These calculated values have been blurred a little, so none is exact.

For a substitutional Mg impurity (Ge or Si site) at the Si0.75Ge0.25-on-Si(001) interface (1.69×10¹⁴/cm²) (remark: the alloy is an ordered stand-in), we find the approximate HSE06 solute segregation energy ΔE_seg referenced to a bulk-like site in Si to be about -0.3 eV.
As for Cl on S's site next to Cl on S's site in zinc-blende ZnS (F-43m) (remark: the host may rearrange around Cl_S–Cl_S(0)), the binding energy Eb (Cl(S)^{1+} + Cl(S)^{1+} + 2 e⁻ → (Cl(S)-Cl(S))^{0}, > 0 is attractive) with approximate HSE06 comes out at about 0.84 eV.
Within approximate r2SCAN with HSE06 band edges, the electron Schottky barrier for the Pd2Si/InAlP2(110) metal-semiconductor junction (remark: this method failed a lab check: a barrier's change between two contacts on one III–V crystal; this method failed a lab check: a barrier's change between two nitrides or other such compounds on Si or Ge) comes to 1.27 eV.
Using approximate r2SCAN (VASP, unrelaxed, k points: 2), we find that the E_seg relative to the bulk for In for Si in plane 1 (site 1, with 3 Ti, 2 Ge and 1 Si as neighbours) at a contact of amorphous Ti0.62(Si,Ge)0.38 on Si0.5Ge0.5, sample 3 is about -0.61 eV.
The value we adopt for the approximate r2SCAN (Ansatz, unrelaxed, spin orbit: False) E_seg relative to the bulk of the tin atom replacing silicon at film site 10, with 4 titanium and 3 silicon neighbours, in wide sample 10 of an amorphous Ti0.50Si0.50 contact to silicon is about -0.5 eV.
Within approximate HSE06 with spin–orbit coupling, the change in electron Schottky barrier height for Al in a void of the film (site 2, with 1 Mo and 5 Si as neighbours) at a contact of amorphous Mo0.33Si0.67 on Si, sample 3 comes to 0.07 eV.
Density functional theory with approximate HSE06 puts the binding energy Eb (neutral pair from neutral constituents, > 0 is attractive) for the (Ga(In)–Zr(In)) defect complex in bixbyite indium oxide at about -0.04 eV.
Estimated energy to move the impurity from the Si0.25Ge0.75 interior to the germanium interior for Tl in place of Ge or Si at the interface of Ge on Si0.25Ge0.75(001) (1.59×10¹⁴ per cm²) (remark: the alloy is an ordered stand-in) (approximate r2SCAN): -0.08 eV.
For GaAs on Ge(110) with C incorporated on Ge sites at the interface (1.46×10¹⁴/cm²), we find the approximate r2SCAN energy change on moving the impurity from the main interface site to a substitutional site in the germanium interior to be about 0.3 eV.
If approximate HSE06 is used for the (V(Al)–H(i)) defect complex in rhombohedral lanthanum aluminate (remark: the host may rearrange around v_Al–H_i(0)), the resulting metastable charge-state transition level (1−/0) referenced to the VBM is about 1.4 eV.
The valence band lineup (Hg0.25Zn0.75S0.0625Te0.9375 measured from AlSb) for the Hg0.25Zn0.75S0.0625Te0.9375–AlSb heterointerface (substrate: InAs(110)), according to approximate HSE06 with spin–orbit coupling, is about 0.00 eV.
In the case of the (C(O)–In(Hf)) defect complex in monoclinic hafnium oxide (#14) (remark: the host may rearrange around C_O–In_Hf(+5)), the charge-state transition level (3+/5+) referenced to the VBM from approximate HSE06 is about 1.60 eV.
Approximate r2SCAN+rVV10 with HSE06 band edges conduction band lineup (BiTeBr measured from BiTeI) for monolayer BiTeBr stacked on monolayer BiTeI: about -0.71 eV.
Modelling monolayer ScOBr stacked on monolayer WSi2N4 with approximate r2SCAN+rVV10 with HSE06 band edges, one finds that the conduction band lineup (ScOBr measured from WSi2N4) is -0.51 eV.
